Estimates, from a fitted model

Columns: ML-estimated band gap [eV]; ML-estimated optical dielectric constant; ML-estimated formation enthalpy [eV/atom]
Ag<sub>0.0005</sub>Cu<sub>0.0095</sub>Bi<sub>2</sub>S<sub>3</sub> | 1.22 13.3 -0.30
In<sub>0.9</sub>B<sub>0.1</sub>N | 1.20 6.6 -0.14
ScNb2NO5 | 2.52 6.1 -2.9
tetragonal ZnGaAlSe<sub>4</sub> (space group I-4) | 2.97 6.0 -0.9
Sr<sub>2</sub>MgOs<sub>0.9</sub>Ru<sub>0.1</sub>O<sub>6</sub> | 0.87 6.6 -2.5
As2SeS2 | 2.03 7.8 -0.18
KCs0.1Rb0.9As2Se8 | 1.91 5.9 -0.48
HoAg0.95Tl0.05Te2 | 1.20 9.6 -1.0
YFe<sub>0.45</sub>Cr<sub>0.55</sub>O<sub>3</sub> | 1.88 4.88 -3.0
AsPbS<sub>3</sub> | 1.86 8.4 -0.30
Sb<sub>2</sub>S<sub>0.51</sub>Se<sub>2.49</sub> | 1.19 15.2 -0.26
Tb<sub>0.2</sub>Nd<sub>0.8</sub>V<sub>2</sub>BiO<sub>8</sub> | 2.65 4.70 -2.6
K1.25Sn2.1Bi7.25Pb1.4Se15 | 0.49 16.3 -0.44
S<sub>3</sub>Te | 1.99 7.6 0.00
RbLiZnSe<sub>2</sub> | 3.01 4.55 -1.2
CsK<sub>0.5</sub>Na<sub>1.5</sub>Sb | 0.80 7.0 -0.53
CoCl<sub>3</sub> | 2.27 4.42 -0.9
SrAg<sub>2</sub>SnTe<sub>4</sub> | 0.77 10.0 -0.59
Zr<sub>3</sub>AlGaBr<sub>3</sub>N<sub>5</sub> | 2.92 5.2 -1.6
K<sub>2</sub>HgSiS<sub>4</sub> | 3.00 4.39 -1.0
K<sub>10</sub>Cd<sub>4</sub>Sn<sub>4</sub>S<sub>17</sub> | 2.70 4.13 -1.1
Rb2AgBiBr4.8I1.2 | 2.15 4.73 -1.2
Ag<sub>0.98</sub>Cs<sub>0.02</sub>F | 2.88 3.03 -1.1
Mg2SeO | 4.36 4.58 -2.3